Machine-learning estimates for real and hypothetical materials.

Task: estimate the ML-HSE06 result for ErLu3CuTe2NO10 (space group Fdd2) (remark: 4f levels left out).
Answer: predicted energy gap 2.35 eV

Task: estimate the ML-r2SCAN result for YbCl2 (space group Pbca).
Answer: predicted energy gap 1.10 eV

Task: estimate the ML-r²SCAN and r²SCAN+rVV10 result for Sr<sub>4</sub>Ca<sub>6</sub>Mg<sub>5</sub>As<sub>10</sub> (space group P-1).
Answer: total (electronic + ionic) dielectric constant 16.9

Q: What does ML-r2SCAN give for Ca<sub>6</sub>Mg<sub>4</sub>Cd<sub>5</sub>Te<sub>9</sub>S<sub>6</sub> (space group C2/c)?
A: The ε<sub>∞</sub> (r2SCAN) is 6.07.

Q: What does ML-r2SCAN give for Si<sub>0.64</sub>Al<sub>0.28</sub>Mg<sub>0.08</sub>O<sub>x</sub> glass (remark: a learned potential made the glass)?
A: The form. energy is -2.96 eV per atom.

Q: What does ML-r²SCAN+rVV10 give for monolayer SnO on Cu3Au(111)?
A: The unrelaxed work of separation W<sub>sep</sub> is 1.19 J/m².

Task: estimate the ML-HSE06 + spin-orbit coupling result for Zn0.0625Cd0.5625Mg0.375Te/Cd0.0625Mg0.9375Te on Zn0.1875Cd0.8125Te(001) (remark: this method failed a lab check).
Answer: VBO (Zn<sub>0.0625</sub>Cd<sub>0.5625</sub>Mg<sub>0.375</sub>Te − Cd<sub>0.0625</sub>Mg<sub>0.9375</sub>Te) 0.41 eV

Q: What does ML-r2SCAN give for SrInNbO<sub>6</sub> (space group C2)?
A: The formation energy from the elements is -2.41 eV per atom.

Task: estimate the ML-r2SCAN result for Li<sub>2</sub>Sr<sub>2</sub>Al(PO<sub>4</sub>)<sub>3</sub> (space group P2<sub>1</sub>/c).
Answer: electron band mass 0.54 mₑ

Task: estimate the ML-HSE06 result for a sulfur-on-boron antisite defect (S<sub>B</sub>) in Ag<sub>2</sub>SiBS<sub>4</sub> (space group I-4) (remark: further charges may be stable).
Answer: (0/+) thermodynamic transition level above the valence band edge 0.40 eV

Task: estimate the ML-r2SCAN result for ZrSiO<sub>x</sub> glass (Zr:Si = 52:48) (remark: a learned potential made the glass).
Answer: static dielectric constant 11.2

Task: estimate the ML-r2SCAN result for the (001) Ca<sub>2</sub>B<sub>6</sub>O<sub>11</sub> surface (space group Cm).
Answer: valence band maximum below the vacuum level 6.66 eV

Q: What does ML-r2SCAN give for SrCuIr (space group Amm2)?
A: The formation energy from the elements is -0.20 eV per atom.

Q: What does ML-r²SCAN+rVV10 with HSE06 band edges give for tetragonal BaWO<sub>4</sub> (101) with a β-Ta<sub>2</sub>N (10-10) overlayer (remark: this method failed a lab check)?
A: The barrier height Φ<sub>Bn</sub> is 0.89 eV.

Task: estimate the ML model of a dielectric-dependent hybrid + spin-orbit coupling result for K0.5Ag0.5TaO3/NaTaO3 on PbSn0.5Ti0.5O3(001) (remark: this method failed a lab check).
Answer: CBO (NaTaO<sub>3</sub> − K<sub>0.5</sub>Ag<sub>0.5</sub>TaO<sub>3</sub>) 0.22 eV

Task: estimate the ML-HSE06 result for Li8CuNi6W2O17 (space group C2/m).
Answer: ion-clamped dielectric constant 4.18

Q: What does ML-r²SCAN+U give for Mg<sub>2</sub>ScTaO<sub>6</sub> (space group P2<sub>1</sub>/m)?
A: The modulus of rigidity (G) is 95 GPa.

Task: estimate the ML-r2SCAN result for Sr<sub>12</sub>La<sub>2</sub>Y<sub>4</sub>Ga<sub>3</sub>Cu<sub>13</sub> (space group P4mm).
Answer: modulus of rigidity (G) 20.0 GPa

Task: estimate the ML-r2SCAN result for KHf<sub>2</sub>Zr<sub>4</sub>As<sub>3</sub>Te<sub>6</sub> (space group Amm2).
Answer: predicted energy gap 0.00 eV

Task: estimate the ML-r2SCAN result for TmNi2W3 (space group P6/mmm).
Answer: modulus of rigidity (G) 91 GPa

Task: estimate the ML-r²SCAN with hybrid band edges result for amorphous Mg0.8Si0.2O1.2 on GaN (remark: a learned potential made the glass; this method failed a lab check).
Answer: CBO (Mg<sub>0.8</sub>Si<sub>0.2</sub>O<sub>1.2</sub> − GaN) 1.84 eV

Q: What does ML-r²SCAN+rVV10 give for Si<sub>0.61</sub>Ge<sub>0.21</sub>Al<sub>0.18</sub>O<sub>x</sub> glass (remark: a learned potential made the glass)?
A: The energy of formation from the elements is -2.71 eV per atom.

Task: estimate the ML-r2SCAN result for Si<sub>0.76</sub>P<sub>0.14</sub>Mo<sub>0.1</sub> glass (remark: a learned potential made the glass; the modulus is about 15% above a fully relaxed glass's).
Answer: Young's modulus E 105 GPa

Q: What does ML-r²SCAN with HSE06 band edges give for the oxygen vacancy (V<sub>O</sub>) in LiTaO<sub>3</sub> (space group I2<sub>1</sub>3) (remark: further charges may be stable)?
A: The (0/+) thermodynamic transition level above the valence band edge is 4.51 eV.

Task: estimate the ML model of a learned potential result for amorphous Ta54Si46 oxide.
Answer: ρ 4.68 g/cc

Q: What does an ML model of the study of adsorption in HSE06+D4 (starting from r²SCAN+rVV10's structures) give for the (211) LiSrN surface (space group P4<sub>2</sub>/mmc)?
A: The adsorption energy ΔE_O calculated with HSE06+D4 is -0.51 eV.

Q: What does ML-r2SCAN give for Y5Pt4Pd (space group P4/mmm)?
A: The incompressibility is 116 GPa.

Q: What does ML-r²SCAN on a learned potential's paths give for interstitial lanthanum diffusion in La<sub>2</sub>WO<sub>6</sub> (space group P2<sub>1</sub>2<sub>1</sub>2<sub>1</sub>) (ion charge: 3, path: the easiest)?
A: The E<sub>m</sub> is 0.94 eV.

Q: What does ML-r²SCAN with HSE06's shift give for Ge<sub>0.39</sub>S<sub>0.38</sub>As<sub>0.13</sub>Al<sub>0.1</sub> glass (remark: a learned potential made the glass; this method failed a lab check)?
A: The predicted band gap energy by the Tauc method is 1.00 eV.

Q: What does ML-r2SCAN give for Hf<sub>2</sub>Ta<sub>4</sub>Ni<sub>2</sub>As<sub>2</sub>P (space group Pmn2<sub>1</sub>)?
A: The electrical resistivity at 300 K is 76 μΩ-cm.

Task: estimate the ML-r²SCAN+rVV10 result for Zr<sub>0.37</sub>La<sub>0.26</sub>Hf<sub>0.25</sub>Nb<sub>0.12</sub>O<sub>x</sub> glass (remark: a learned potential made the glass).
Answer: Young's modulus E 114 GPa

Task: estimate the ML-r2SCAN result for Hf<sub>2</sub>MoC<sub>3</sub> (space group Immm).
Answer: modulus of rigidity (G) 200 GPa